Crystal, Symmetry, System, Functional, Remark, Result
La3TaO7, "Cmcm, no. 63", Ta-site Sc, "an ML model of the study of a defect (r2SCAN, against HSE06's band edges)", further charges may be stable, "defect's formation energy in mid-gap, under the growth that favours it -0.86 eV"
HgBeTe2, Pmn21, "interstitial Te, in the growth that favours it most", ML-r2SCAN+rVV10 with HSE06 band edges, further charges may be stable, formation energy with Fermi level in mid gap 2.01 eV
scandium orthoniobate, "P2/c, no. 13", Nb-site Zr, "an ML model of the study of a defect (r2SCAN, against HSE06's band edges, with one trapped carrier's self-interaction removed)", further charges may be stable, "defect's formation energy in mid-gap, under the growth that favours it -0.10 eV"
HgZn2Se3, "Cc, no. 9", "Hg-site Li, Δμ at the growth limit of lowest defect ΔHf", ML-r2SCAN+rVV10 with HSE06 band edges, further charges may be stable, formation energy with Fermi level in mid gap 0.09 eV
Mn3Zn4Cd5Se6S6, "I-42d, no. 122", "interstitial Cd, Δμ at the growth limit of lowest defect ΔHf", ML-r2SCAN+rVV10 with HSE06 band edges, further charges may be stable, formation energy with Fermi level in mid gap 1.49 eV
Li3AuS2, Ibam, "Ce on Li's site, in the growth that favours it most", ML-r2SCAN with HSE06 band edges, further charges may be stable, formation energy with Fermi level in mid gap 3.14 eV
ordered InP0.5As0.5, "P-4m2, no. 115", As-site Mo, "an ML model of the study of a defect (r2SCAN+rVV10, against HSE06's band edges)", further charges may be stable, "defect's formation energy in mid-gap, under the growth that favours it 3.06 eV"
KAuSe, "Cmcm, no. 63", "Pd interstitial, Δμ at the growth limit of lowest defect ΔHf", ML-r2SCAN+rVV10 with HSE06 band edges, further charges may be stable, formation energy with Fermi level in mid gap 1.24 eV
Ag2In2Te3S, "C2, no. 5", "Te-site C, Δμ at the growth limit of lowest defect ΔHf", ML-r2SCAN+rVV10 with HSE06 band edges, further charges may be stable, formation energy with Fermi level in mid gap 4.41 eV
AgIn3As2Se2, "P-4m2, no. 115", "Se-on-As antisite defect, Δμ at the growth limit of lowest defect ΔHf", ML-r2SCAN with HSE06 band edges, further charges may be stable, formation energy with Fermi level in mid gap -0.09 eV
Ge3P7Se3, "P2_1, no. 4", "Se-site N, Δμ at the growth limit of lowest defect ΔHf", ML-r2SCAN with HSE06 band edges, further charges may be stable, formation energy with Fermi level in mid gap 2.14 eV
CZGeSe, "I-42m, no. 121", "Ge-site Mn, Δμ at the growth limit of lowest defect ΔHf", ML-r2SCAN with HSE06 band edges, further charges may be stable, formation energy with Fermi level in mid gap 0.80 eV
barium metasilicate, "C2/c, no. 15", "interstitial O, Δμ at the growth limit of lowest defect ΔHf", ML-r2SCAN with HSE06 band edges, further charges may be stable, formation energy with Fermi level in mid gap 2.02 eV
Nb2Se9, "P-1, no. 2", "Se-site Bi, Δμ at the growth limit of lowest defect ΔHf", ML-r2SCAN+rVV10 with HSE06 band edges, further charges may be stable, formation energy with Fermi level in mid gap 1.22 eV
AgBi2InS5, Cmc21, "Sn on In's site, in the growth that favours it most", ML-r2SCAN with HSE06 band edges, further charges may be stable, formation energy with Fermi level in mid gap 0.21 eV
BaGe2As2, "P4_2mc, no. 105", "As-site Se, Δμ at the growth limit of lowest defect ΔHf", ML-r2SCAN+rVV10 with HSE06 band edges, further charges may be stable, formation energy with Fermi level in mid gap 1.43 eV
BaGeTeO6, "P-6c2, no. 188", "H interstitial, Δμ at the growth limit of lowest defect ΔHf", ML-r2SCAN with HSE06 band edges, further charges may be stable, formation energy with Fermi level in mid gap 0.31 eV
ordered GeTe0.75S0.25, "P-1, no. 2", "Ge-site As, Δμ at the growth limit of lowest defect ΔHf", ML-r2SCAN+rVV10 with HSE06 band edges, further charges may be stable, formation energy with Fermi level in mid gap 0.88 eV
hafnium(IV) sulfide, "R-3m, no. 166", "S-site O, Δμ at the growth limit of lowest defect ΔHf", ML-r2SCAN+rVV10 with HSE06 band edges, further charges may be stable, formation energy with Fermi level in mid gap 0.55 eV
fluorite calcium difluoride, -, H interstitial, "an ML model of the study of a defect (r2SCAN, against HSE06's band edges)", further charges may be stable, "defect's formation energy in mid-gap, under the growth that favours it 1.92 eV"
Na3Pu2CrBiS7, "P1, no. 1", "S-site As, Δμ at the growth limit of lowest defect ΔHf", ML-r2SCAN with HSE06 band edges, further charges may be stable, formation energy with Fermi level in mid gap 0.90 eV
InSbS3, "Pnma, no. 62", "Sb-site Mg, Δμ at the growth limit of lowest defect ΔHf", ML-r2SCAN+rVV10 with HSE06 band edges, further charges may be stable, formation energy with Fermi level in mid gap 0.77 eV
CaAl4Te7, "Pmn2_1, no. 31", "Ca-site La, Δμ at the growth limit of lowest defect ΔHf", ML-r2SCAN with HSE06 band edges, further charges may be stable, formation energy with Fermi level in mid gap 0.46 eV
AgScP2S6, "P-31c, no. 163", "S-site Rh, Δμ at the growth limit of lowest defect ΔHf", ML-r2SCAN+rVV10 with HSE06 band edges, further charges may be stable, formation energy with Fermi level in mid gap 2.86 eV
zinc oxysulphate, "P2_1/m, no. 11", "O-site N, Δμ at the growth limit of lowest defect ΔHf", ML-r2SCAN with HSE06 band edges, further charges may be stable, formation energy with Fermi level in mid gap 2.97 eV
KNa3Cu2As2, "Pm, no. 6", "As-site Sn, Δμ at the growth limit of lowest defect ΔHf", ML-r2SCAN+rVV10 with HSE06 band edges, further charges may be stable, formation energy with Fermi level in mid gap 1.11 eV
BaCaMgTe3, "R3m, no. 160", "interstitial Te, Δμ at the growth limit of lowest defect ΔHf", ML-r2SCAN with HSE06 band edges, further charges may be stable, formation energy with Fermi level in mid gap 1.43 eV
Sr2TeF2, "I4/mmm, no. 139", "F-site O, Δμ at the growth limit of lowest defect ΔHf", ML-r2SCAN with HSE06 band edges, further charges may be stable, formation energy with Fermi level in mid gap -0.68 eV
praseodymium orthoborate, "Pnma, no. 62", "B-site Si, Δμ at the growth limit of lowest defect ΔHf", ML-r2SCAN with HSE06 band edges, further charges may be stable, formation energy with Fermi level in mid gap 2.00 eV
MgZnSn2As4, I-4, "P on As's site, in the growth that favours it most", ML-r2SCAN+rVV10 with HSE06 band edges, further charges may be stable, formation energy with Fermi level in mid gap 0.10 eV
tetragonal dicopper sulfide, -, "S-site Sb, Δμ at the growth limit of lowest defect ΔHf", ML-r2SCAN with HSE06 band edges, further charges may be stable, formation energy with Fermi level in mid gap 1.32 eV
copper(I) aluminate, "R-3m, no. 166", "O-site F, Δμ at the growth limit of lowest defect ΔHf", ML-r2SCAN with HSE06 band edges, further charges may be stable, formation energy with Fermi level in mid gap 2.51 eV